Task: estimate the ML-r2SCAN+rVV10 result for Be and Mg on each other's sites in MgBeSe2 (space group Pmn21) (charge: 0).
Answer: formation energy of a pair of neighbouring anti-site defects -0.1 eV

Task: estimate the ML-r2SCAN result for the Hg–Sr exchange defect in SrLa3Ti2HgO11 (space group P-1, #2) (charge: 0).
Answer: formation energy of a pair of neighbouring anti-site defects 1.2 eV

Q: What does ML-r2SCAN give for F and Te on each other's sites in YTeF (space group P4/nmm) (charge: 0)?
A: The formation energy of a pair of neighbouring anti-site defects is 2.9 eV.

Q: What does ML-r2SCAN give for Pt and Zn on each other's sites in Zn8PtTe7 (space group F-43m) (charge: 0)?
A: The formation energy of a pair of neighbouring anti-site defects is 1.7 eV.

Task: estimate the ML-r2SCAN result for the Rh–Mg exchange defect in SrTmMg5Rh (space group P-43m, #215) (charge: 0).
Answer: formation energy of a pair of neighbouring anti-site defects 1.4 eV

Q: What does ML-r2SCAN+rVV10 give for the Al–In exchange defect in InAlSb2 (space group R3m, #160) (charge: 0)?
A: The formation energy of a pair of neighbouring anti-site defects is -0.1 eV.

Task: estimate the ML-r2SCAN result for the Ge–Mn exchange defect in Ba3Mn4Ge4 (space group I-43m, #217) (charge: 0).
Answer: formation energy of a pair of neighbouring anti-site defects 1.8 eV

Task: estimate the ML-r2SCAN result for the Sb–Co exchange defect in Mg3CoSb2O9 (space group P6_3/mmc, #194) (charge: 0).
Answer: formation energy of a pair of neighbouring anti-site defects 2.2 eV

Task: estimate the ML-r2SCAN result for the Ni–Mo exchange defect in Ni2Mo(CN)8 (space group I4/mcm, #140) (charge: 0).
Answer: formation energy of a pair of neighbouring anti-site defects 3.2 eV

Q: What does ML-r2SCAN+rVV10 give for the As–Sb exchange defect in Sc3Ge2Sb3As8 (space group I-42d, #122) (charge: 0)?
A: The formation energy of a pair of neighbouring anti-site defects is -0.1 eV.

Task: estimate the ML-r2SCAN+rVV10 result for the Ga–Tl exchange defect in TlGa7Sb8 (space group F-43m, #216) (charge: 0).
Answer: formation energy of a pair of neighbouring anti-site defects -0.2 eV

Q: What does ML-r2SCAN give for the Hf–Zr exchange defect in HfZrMnIr (space group F-43m, #216) (charge: 0)?
A: The formation energy of a pair of neighbouring anti-site defects is -0.1 eV.

Q: What does ML-r2SCAN give for the Mg–Ge exchange defect in MgGeAsP (space group Cc, #9) (charge: 0)?
A: The formation energy of a pair of neighbouring anti-site defects is 1.5 eV.

Q: What does ML-r2SCAN give for the Co–Al exchange defect in AlCo3 (space group P6_3/mmc, #194) (charge: 0)?
A: The formation energy of a pair of neighbouring anti-site defects is 0.3 eV.

Task: estimate the ML-r2SCAN+U result for the Mn–W exchange defect in Sr2MnWO6 (space group Fm-3m, #225) (charge: 0).
Answer: formation energy of a pair of neighbouring anti-site defects 3.1 eV

Task: estimate the ML-r2SCAN result for the Au–Mg exchange defect in MgPdAu6 (space group Fm-3m, #225) (charge: 0).
Answer: formation energy of a pair of neighbouring anti-site defects 0.4 eV

Task: estimate the ML-r2SCAN result for Ca and Ir on each other's sites in Ca3IrS6 (space group R-3) (charge: 0).
Answer: formation energy of a pair of neighbouring anti-site defects 2.4 eV

Task: estimate the ML-r2SCAN result for the In–Nb exchange defect in Mg2InNbO6 (space group P-1, #2) (charge: 0).
Answer: formation energy of a pair of neighbouring anti-site defects 1.0 eV

Task: estimate the ML-r2SCAN result for the Cr–Sn exchange defect in Cr3SnN (space group P-42_1m, #113) (charge: 0).
Answer: formation energy of a pair of neighbouring anti-site defects 2.9 eV

Task: estimate the ML-r2SCAN result for the Pd–Sc exchange defect in Sc6Pd5Sn (space group Cmmm, #65) (charge: 0).
Answer: formation energy of a pair of neighbouring anti-site defects 1.4 eV

Q: What does ML-r2SCAN give for the Ca–Ti exchange defect in CaTi4(PO4)6 (space group R-3, #148) (charge: 0)?
A: The formation energy of a pair of neighbouring anti-site defects is 4.3 eV.

Q: What does ML-r2SCAN give for Ga and Mo on each other's sites in VGa8MoAsO20 (space group R-3) (charge: 0)?
A: The formation energy of a pair of neighbouring anti-site defects is 1.5 eV.

Q: What does ML-r2SCAN give for the O–Si exchange defect in GeSiO4 (space group I-4, #82) (charge: 0)?
A: The formation energy of a pair of neighbouring anti-site defects is 11.8 eV.

Task: estimate the ML-r2SCAN result for the silver–vanadium anti-site defect pair in AgV2S4 (space group Fd-3m, #227) (charge: 0).
Answer: formation energy of a pair of neighbouring anti-site defects 1.3 eV

Task: estimate the ML-r2SCAN result for Cu and Ir on each other's sites in Cu3IrO2(PO4)2 (space group P21/m) (charge: 0).
Answer: formation energy of a pair of neighbouring anti-site defects 1.1 eV

Q: What does ML-r2SCAN give for Hf and Ge on each other's sites in Hf8GeSi7 (space group P-6m2) (charge: 0)?
A: The formation energy of a pair of neighbouring anti-site defects is 4.4 eV.

Task: estimate the ML-r2SCAN result for the K–In exchange defect in KInO2 (space group P6_3/mmc, #194) (charge: 0).
Answer: formation energy of a pair of neighbouring anti-site defects 3.3 eV

Task: estimate the ML-r2SCAN result for Cu and In on each other's sites in SrCuIn2 (space group Cmcm) (charge: 0).
Answer: formation energy of a pair of neighbouring anti-site defects 0.8 eV

Q: What does ML-r2SCAN give for the In–Zn exchange defect in La4ZnIn3 (space group I4/mmm, #139) (charge: 0)?
A: The formation energy of a pair of neighbouring anti-site defects is 0.0 eV.

Q: What does ML-r2SCAN give for the Cu–Nb exchange defect in Cu3NbTe4 (space group P-43m, #215) (charge: 0)?
A: The formation energy of a pair of neighbouring anti-site defects is 2.7 eV.

Task: estimate the ML-r2SCAN result for the Ga–Ni exchange defect in NiGa (space group Pm-3m, #221) (charge: 0).
Answer: formation energy of a pair of neighbouring anti-site defects 1.6 eV

Task: estimate the ML-r2SCAN result for Al and Sc on each other's sites in MgSc3Al3O10 (space group P-3) (charge: 0).
Answer: formation energy of a pair of neighbouring anti-site defects 1.4 eV